Task: estimate the ML-DFT-r2SCAN result for DyAsSe (Pnma, #62) (at 300 K).
Answer: frequency below which heat is carried (50%) 74.4 cm-1

Task: estimate the ML-r²SCAN shifted to the HSE06 gap result for CaGa2SiN4 (I-42m).
Answer: onset of direct absorption at 10 per μm 4.84 eV